SrNiO2 (space group R-3m) by ML-r2SCAN+U → net moment 0.001 μB/atom
Mo2Os5GeB2 (space group P4/mbm) by ML-r2SCAN → net moment 0.000 μB/atom
monoclinic Mg4Sr2Si3O9(CN2)3 (space group C2/c, monoclinic) by ML-PBE0 → net moment 0.000 μB/atom
monoclinic Ca5O4(O2) (space group C2/m, monoclinic) by ML-HSEsol → net moment 0.000 μB/atom